Within ML-r2SCAN+rVV10 with HSE06 band edges, Cmcm Zr3AlN(001) on Pm-3m BaSnO3(110) (remark: this method failed a lab check) is found to have an electron injection barrier of -0.80 eV.
F-43m ZnS(110) covered by P4/mbm Hf3Ge2(100), coincidence cell 2 was studied in ML-r2SCAN+rVV10 with HSE06 band edges (remark: this method failed a lab check), where its electron injection barrier equals 1.15 eV.
Within ML-r2SCAN+rVV10 with HSE06 band edges, Fm-3m CaS(100) covered by P-3m1 PtTe2(0001) (remark: this method failed a lab check) is found to have an electron injection barrier of 2.17 eV.
Within ML-r2SCAN+rVV10 with HSE06 band edges, Fm-3m BaF2(111) covered by P-3m1 HfTe2(0001) (remark: this method failed a lab check) is found to have an electron injection barrier of 4.65 eV.